{"formula": "Zr9W4B", "sg": "P6_3/mmc", "xc": "ML-r2SCAN", "remark": "probably metallic, and in good metals electrons carry most of the heat", "minimum lattice thermal conductivity [W/(m K)]": 0.73}
{"formula": "Bi2NiGaO6", "sg": "R3", "xc": "ML-r2SCAN+U", "minimum lattice thermal conductivity [W/(m K)]": 1.1}
{"formula": "Ba8Ge14Mo3Pt4", "sg": "I4/mmm", "xc": "ML-r2SCAN", "remark": "probably metallic, and in good metals electrons carry most of the heat", "minimum lattice thermal conductivity [W/(m K)]": 0.49}
{"formula": "Pt2MgCo", "sg": "P4/mmm", "xc": "ML-r2SCAN", "remark": "probably metallic, and in good metals electrons carry most of the heat", "minimum lattice thermal conductivity [W/(m K)]": 0.9}
{"formula": "La12Ce4Co2N9F5", "sg": "P-3m1", "xc": "ML-r2SCAN", "remark": "probably metallic, and in good metals electrons carry most of the heat", "minimum lattice thermal conductivity [W/(m K)]": 0.78}
{"formula": "La2Ta5NbFeSi7", "sg": "P4/m", "xc": "ML-r2SCAN", "remark": "probably metallic, and in good metals electrons carry most of the heat", "minimum lattice thermal conductivity [W/(m K)]": 1.0}
{"formula": "Nb7Mo", "sg": "I4/mmm", "xc": "ML-r2SCAN", "remark": "probably metallic, and in good metals electrons carry most of the heat", "minimum lattice thermal conductivity [W/(m K)]": 0.68}
{"formula": "Sr3Po2Br2", "sg": "P4mm", "xc": "ML-r2SCAN+rVV10", "minimum lattice thermal conductivity [W/(m K)]": 0.32}
{"formula": "La2Ag3Cu", "sg": "Pmm2", "xc": "ML-r2SCAN", "remark": "probably metallic, and in good metals electrons carry most of the heat", "minimum lattice thermal conductivity [W/(m K)]": 0.40}
{"formula": "SmV2Ge2", "sg": "I4/mmm", "xc": "ML-r2SCAN", "remark": "probably metallic, and in good metals electrons carry most of the heat", "minimum lattice thermal conductivity [W/(m K)]": 0.9}
{"formula": "Li2SrCoV2O8", "sg": "P-3", "xc": "ML-r2SCAN+U", "minimum lattice thermal conductivity [W/(m K)]": 1.4}
{"formula": "Sc5Y3S8", "sg": "R-3m", "xc": "ML-r2SCAN", "remark": "probably metallic, and in good metals electrons carry most of the heat", "minimum lattice thermal conductivity [W/(m K)]": 1.1}
{"formula": "BaVN2", "sg": "P6_3/mmc", "xc": "ML-r2SCAN", "remark": "probably metallic, and in good metals electrons carry most of the heat", "minimum lattice thermal conductivity [W/(m K)]": 1.0}
{"formula": "BaCu2SiSe3S", "sg": "P1", "xc": "ML-r2SCAN+rVV10", "minimum lattice thermal conductivity [W/(m K)]": 0.48}
{"formula": "Cr6AlSb", "sg": "Pm-3", "xc": "ML-r2SCAN", "remark": "probably metallic, and in good metals electrons carry most of the heat", "minimum lattice thermal conductivity [W/(m K)]": 1.1}
{"formula": "NiPd4Ga3", "sg": "Pmmm", "xc": "ML-r2SCAN", "remark": "probably metallic, and in good metals electrons carry most of the heat", "minimum lattice thermal conductivity [W/(m K)]": 0.9}
{"formula": "Lu3Fe2Rh", "sg": "P-62m", "xc": "ML-r2SCAN", "remark": "probably metallic, and in good metals electrons carry most of the heat", "minimum lattice thermal conductivity [W/(m K)]": 0.57}
{"formula": "Ba8PtAu2In", "sg": "P2/m", "xc": "ML-r2SCAN", "remark": "probably metallic, and in good metals electrons carry most of the heat", "minimum lattice thermal conductivity [W/(m K)]": 0.20}
{"formula": "LuFe2GeC", "sg": "P1", "xc": "ML-r2SCAN", "remark": "probably metallic, and in good metals electrons carry most of the heat", "minimum lattice thermal conductivity [W/(m K)]": 1.0}
{"formula": "NbV2Sb12", "sg": "I222", "xc": "ML-r2SCAN", "remark": "probably metallic, and in good metals electrons carry most of the heat", "minimum lattice thermal conductivity [W/(m K)]": 0.57}
{"formula": "MgBaSe2", "sg": "R3m", "xc": "ML-r2SCAN+rVV10", "minimum lattice thermal conductivity [W/(m K)]": 0.46}
{"formula": "V2Te12Pd9S2", "sg": "R3m", "xc": "ML-r2SCAN", "remark": "probably metallic, and in good metals electrons carry most of the heat", "minimum lattice thermal conductivity [W/(m K)]": 0.37}
{"formula": "NiCoB", "sg": "Pnma", "xc": "ML-r2SCAN", "remark": "probably metallic, and in good metals electrons carry most of the heat", "minimum lattice thermal conductivity [W/(m K)]": 1.9}
{"formula": "MgNi4B3", "sg": "Pmmm", "xc": "ML-r2SCAN", "remark": "probably metallic, and in good metals electrons carry most of the heat", "minimum lattice thermal conductivity [W/(m K)]": 1.8}
{"formula": "Nb4In3Mo12Pt2", "sg": "P63", "xc": "ML-r2SCAN", "remark": "probably metallic, and in good metals electrons carry most of the heat", "minimum lattice thermal conductivity [W/(m K)]": 1.0}
{"formula": "ordered In0.5Al0.5Se", "sg": "Pnma", "xc": "ML-r2SCAN+rVV10", "minimum lattice thermal conductivity [W/(m K)]": 0.44}
{"formula": "Ir2AuZnN", "sg": "P2_1/m", "xc": "ML-r2SCAN", "remark": "probably metallic, and in good metals electrons carry most of the heat", "minimum lattice thermal conductivity [W/(m K)]": 0.81}
{"formula": "Y3CoNi", "sg": "C2/m", "xc": "ML-r2SCAN", "remark": "probably metallic, and in good metals electrons carry most of the heat", "minimum lattice thermal conductivity [W/(m K)]": 0.53}
{"formula": "AgGdGe", "sg": "P-62m", "xc": "ML-r2SCAN", "remark": "probably metallic, and in good metals electrons carry most of the heat", "minimum lattice thermal conductivity [W/(m K)]": 0.65}
{"formula": "Y8Cu5Sb", "sg": "I-4", "xc": "ML-r2SCAN", "remark": "probably metallic, and in good metals electrons carry most of the heat", "minimum lattice thermal conductivity [W/(m K)]": 0.53}
{"formula": "Cr2MoPdO6", "sg": "R-3", "xc": "ML-r2SCAN+U", "minimum lattice thermal conductivity [W/(m K)]": 1.6}
{"formula": "V2TiSn", "sg": "P4/mmm", "xc": "ML-r2SCAN", "remark": "probably metallic, and in good metals electrons carry most of the heat", "minimum lattice thermal conductivity [W/(m K)]": 1.0}